Formula  Symmetry  Functional  Predicted least direct gap with spin-orbit coupling [eV]
Si3Kr2N3F7  No. 160  ML-r2SCAN+rVV10  3.27
K2WO9As2  No. 8  ML-r2SCAN  3.53
Na2SHBr  No. 11  ML-HSE06  4.57
Fr6CaBr8 (francium calcium bromide)  No. 225  ML-HSE06  4.77
Ni3In2O6 (nickel indium oxide)  No. 139  ML-r2SCAN  0.94
C2O2Cl4  P21/c  ML-GW (G0W0@r2SCAN)  8.22
ordered Rb0.4Na0.6I  No. 12  ML-HSE06  4.35
Na3U2NbO10  C2/c  ML-HSE06  3.51